A fitted model's guesses for possibly hypothetical materials (not simulated directly):

Crystal, Space group, System, Theory, Remark, Result
glassy Se75As14Sb11, -, -, an ML model of a learned potential, -, density 4.52 g cm⁻³
ZnHg3Bi3Pt6, P-6m2, -, "ML-r²SCAN+rVV10, quasi-harmonic to first order", -, direction-averaged linear expansion coefficient αL(300 K) computed with the r2SCAN functional 13.2 ppm/K
Sr5Ag2Br12, C2/m, -, ML-r2SCAN, -, valence-band hole effective mass 4.9 m₀
In0.4375Ga0.5625As/Si0.90625Ge0.09375 on InP(001), -, -, ML-HSE06 + SOC, this method failed a lab check, valence band offset Ev(In0.4375Ga0.5625As) − Ev(Si0.90625Ge0.09375) -0.09 eV
TlMgGaF6, No. 4, -, ML-r2SCAN, -, me* 1.04 m₀
W3Sb/a-SiO2, -, -, ML-r2SCAN, a learned potential made the glass; this method failed a lab check, effective work function 4.39 eV
CrAs, Pnma, (011) surface, ML-r2SCAN, -, workfunction 4.96 eV
ZnTe, F-43m, "F on Te's site, in the growth that favours it most", ML-r²SCAN+rVV10 with HSE06 band edges, further charges may be stable, defect formation energy at mid-gap 1.96 eV
Ba7TiCo31B29, No. 86, -, ML-r2SCAN, -, free-carrier plasma frequency 1.59 eV
AlP/Al0.625Ga0.375P on InP(110), -, -, ML-HSE06 + SOC, this method failed a lab check, valence band offset Ev(AlP) − Ev(Al0.625Ga0.375P) -0.21 eV
In4Si, No. 147, -, ML-PBEsol, -, bulk modulus 43.4 GPa
"(Ce,Sn)Ox-inserted amorphous SiO2/HfO2 (inserted cations: 50% Ce, 50% Sn)", -, -, ML-r2SCAN, a learned potential made the glass; this method failed a lab check; the HfO2 is largely crystalline, Vth shift -0.310 V
Ca8FeZn7O16, No. 8, -, ML-r2SCAN, -, r2SCAN electronic dielectric constant 4.16
(109) CaCuSn3 surface, No. 107, -, ML-r²SCAN+rVV10, -, γ_surf 0.60 J/m^2
B3RhSe6, R-3, (21-34) surface, ML-r²SCAN+rVV10, -, ionisation energy 5.44 eV
RbGa3, No. 119, -, ML-r2SCAN, -, valence-band hole effective mass 0.227 m₀